# Approximate values from a learned model for materials that may not exist

Q: What does ML-DFT (r2SCAN) give for NiSi2 on 4H-SiC(0001)?
A: The interface energy per unit area is 1.6 J/m².

Task: estimate the ML-r2SCAN+rVV10 result for NbFeTe₂ (2L) (remark: this method failed a lab check).
Answer: separation energy per unit area 0.36 J/m²

Q: What does ML-r2SCAN+rVV10 give for monoclinic Nb₃W₄SN₂Cl₂₅ (P2₁/c, #14)?
A: The CBM effective mass is 19 m_0.

Task: estimate the ML-DFT (r2SCAN) result for a Fe₃Si/Si (001) Schottky contact, with N segregated at the interface.
Answer: interface energy per unit area 2.0 J/m²

Q: What does ML-r2SCAN+rVV10 give for cubic Mn₅GaSe₈ (F4̄3m, #216)?
A: The G is 17 GPa.

Q: What does ML-DFT (r2SCAN) give for a V₃Rh/BAs (001) Schottky contact?
A: The interface energy per unit area is 1.2 J/m².

Task: estimate the ML-r2SCAN+rVV10 result for orthorhombic Ba₂ZnSb₂ (010) with a hexagonal AuSn (101̄1) overlayer (remark: this method failed a lab check).
Answer: work of separation per unit area 1.1 J/m²

Task: estimate the ML-hybrid DFT (HSE06) result for monoclinic CuHgAlTe₃ (P2/c, #13).
Answer: ion-clamped dielectric constant 9

Task: estimate the ML-DFT (r2SCAN) result for orthorhombic TlBi₃O₆ (Cmc2₁, #36).
Answer: isotopically pure average lattice thermal conductivity at 300 K (r2SCAN, BTE) 1.1 W/mK

Q: What does ML-r2SCAN+rVV10 give for a neutral Sr vacancy (VSr) in monoclinic SrHf₄Se₈ (P2₁/c, #14) (Sr-rich)?
A: The energy of formation is 3.6 eV.

Q: What does ML-r2SCAN+rVV10 give for a-(ZrO₂)₀.₇₈(Al₂O₃)₀.₀₉₉(WO₃)₀.₁₂₁ (remark: a learned potential made the glass)?
A: The density is 5.4 g cm⁻³.

Q: What does ML-r2SCAN+rVV10 with HSE06 band edges give for hexagonal ScB₂ (0001) on a rhombohedral MgAl₂Se₄ (0001) substrate (remark: this method failed a lab check)?
A: The n-type Schottky barrier height is 0.2 eV.

Task: estimate the ML-r2SCAN+rVV10 with HSE06 band edges result for the Ru (0001)–YAlO₃ (001) interface.
Answer: n-type Schottky barrier height 3.5 eV

Task: estimate the ML-r2SCAN with HSE06 band edges result for a CaAg/AlGaN₂ (0001) Schottky contact (remark: this method failed a lab check).
Answer: n-type Schottky barrier height 1.4 eV

Q: What does ML-DFT (r2SCAN) give for tetragonal Ce₁₂Mg₃Zr₁₆N₃₃ (I4/mmm, #139)?
A: The G is 117 GPa.

Task: estimate the ML-r2SCAN+rVV10 with HSE06 band edges result for the Sc (0001)–PbF₂ (111) interface.
Answer: n-type Schottky barrier height 1.8 eV